All values below are estimates from a machine-learned model of what the named method would give, not calculations or measurements. Some random noise has been added.

Evaluating the total association energy (energy released when the vacancy and all dopants come together, all species neutral) for a complex of one vacancy and one Se and one Be on adjoining lattice sites in silicon with surrogate HSE06 gives 4.37 eV.
Going by surrogate HSE06, the neutral-pair binding energy (positive when the pair is more stable than its separate neutral parts) for substitutional Au on the Ge site as a nearest neighbour of a single Na interstitial in Ge (Fd-3m) should be about 1.11 eV.
Next is the Hf_Si substitutional defect and Bi substituting for Ge side by side in SiGe, ordered as zinc blende (the real alloy is random), where surrogate HSE06 puts the binding energy (energy released when two neutral defects form a neutral pair) at 1.3 eV.
We report the surrogate HSE06 incremental binding energy (separate cluster and interstitial minus the combined complex, all neutral) for silicon containing interstitial Co attached to the vacancy-dopant cluster S3V as 1.9 eV.
